# Neural-network predictions for known or invented materials (not calculations)

orthorhombic CaRhAu₄ (Amm2, orthorhombic); ML-r2SCAN; hyperbolic bandwidth 0.00 eV
tetragonal Ti₆Mn₃Al₆Co₄Au₃ (P4/mmm, tetragonal); ML-r2SCAN; hyperbolic bandwidth 0.00 eV
tetragonal Sc₄PtMn₃ (P4/mmm, tetragonal); ML-r2SCAN; hyperbolic bandwidth 0.00 eV
Sr3Pt3Zn (Cmcm); ML-r2SCAN; hyperbolic bandwidth 0.00 eV
orthorhombic Y₂PtAu₃ (Pmm2, orthorhombic); ML-r2SCAN; hyperbolic bandwidth 0.00 eV
tetragonal ZrIn₂Ga₂ (P4/nmm, tetragonal); ML-r2SCAN; hyperbolic bandwidth 0.00 eV
monoclinic Sm₄Ni₂CuC₅ (C2/m, monoclinic); ML-r2SCAN; hyperbolic bandwidth 0.00 eV
tetragonal CoY₆Ga (P4/mmm, tetragonal); ML-r2SCAN; hyperbolic bandwidth 0.00 eV
TaRuB (Fmmm); ML-r2SCAN; hyperbolic bandwidth 0.00 eV
tetragonal Y₂Cu₃SnMo₄ (P4̄m2, tetragonal); ML-r2SCAN; hyperbolic bandwidth 0.00 eV
ScHfGa (P4/nmm); ML-r2SCAN; hyperbolic bandwidth 0.00 eV
monoclinic Ag₅Ga₂Bi₅ (C2/m, monoclinic); ML-r2SCAN+rVV10; hyperbolic bandwidth 0.00 eV
hexagonal Mg₁₂InAg₂Sn (P6̄2m, hexagonal); ML-r2SCAN; hyperbolic bandwidth 0.00 eV
ScCuSbO (P4/nmm); ML-r2SCAN; hyperbolic bandwidth 0.71 eV
monoclinic Sr₂Pd₃Ga₂ (C2/m, monoclinic); ML-r2SCAN; hyperbolic bandwidth 0.00 eV
Si2Ag4Au3 (C2/m); ML-r2SCAN; hyperbolic bandwidth 0.00 eV
ZrV2AgN (P4/mmm); ML-r2SCAN; hyperbolic bandwidth 0.00 eV
trigonal GdVCr₂In₂C₂ (P3̄m1, trigonal); ML-r2SCAN; hyperbolic bandwidth 0.00 eV
orthorhombic Ti₁₂WAl₃ (Pmmm, orthorhombic); ML-r2SCAN; hyperbolic bandwidth 0.00 eV
MgRu2Al10 (Cmcm); ML-r2SCAN; hyperbolic bandwidth 0.00 eV
tetragonal AcCuBi₂ (I4/mmm, tetragonal); ML-r2SCAN+rVV10; hyperbolic bandwidth 0.42 eV
hexagonal Cu₆IrGa (P6̄m2, hexagonal); ML-r2SCAN; hyperbolic bandwidth 0.00 eV
orthorhombic Ti₃CuS (Cmcm, orthorhombic); ML-r2SCAN+rVV10; hyperbolic bandwidth 0.00 eV
tetragonal ScMn₄P₂ (P4₂/mnm, tetragonal); ML-r2SCAN; hyperbolic bandwidth 0.00 eV